These notes report only estimates from a machine-learned model of what the named methods would give, not calculations or measurements. Some random noise has been added.

For the pair stabilization energy (energy saved by combining two neutral defects into a neutral complex) of one F atom in place of a host O atom immediately neighbouring one Sn atom in place of a host Ti atom in rutile TiO2, estimated HSE06 yields 0.9 eV.
Within estimated HSE06, the complex binding energy (sum of the two neutral formation energies minus that of the neutral pair) for a complex of the Mn_Cd substitutional defect and H occupying one Te site at nearest-neighbour separation in CdTe (F-43m) comes to about 1.04 eV.
Our estimated HSE06 estimate of the pair dissociation energy (energy needed to split the neutral pair into isolated neutral defects) for substitutional H on the S site as a nearest neighbour of the Mn_i defect in zinc-blende ZnS is about 2.7 eV.
[estimated HSE06] The defect-defect binding energy for a pair of adjacent defects in BAs comprising the Ru_i defect and an interstitial H atom (remark: all defects neutral) is about 2.3 eV.
